Crystal & Symmetry & Method & R2SCAN gap with the coupling [eV] \\
\hline
Ni$_2$H$_{24}$C$_{27}$S$_4$N$_{16}$ & P$\bar{1}$ & ML-r2SCAN + SOC & 1.71 \\
Li$_6$WN$_4$ & P4$_2$/nmc & ML-r2SCAN + SOC & 3.57 \\
Ag$_2$AlGaS$_4$ & I$\bar{4}$ & ML-r2SCAN + SOC & 2.05 \\
CsLiCa$_2$La$_2$Cl$_{12}$ & P$\bar{3}$1c & ML-r2SCAN + SOC & 5.08 \\
C16H12F3IO3 & P-1 & ML-r2SCAN + SOC & 3.23 \\
RbBi2Cl7 & P-1 & ML-r2SCAN + SOC & 2.96 \\
PuAg$_{13}$Br$_8$F$_9$ & Cm & ML-r2SCAN + SOC & 0.42 \\
Ba3Mg2Ge3O11 & P-3m1 & ML-r2SCAN + SOC & 4.27 \\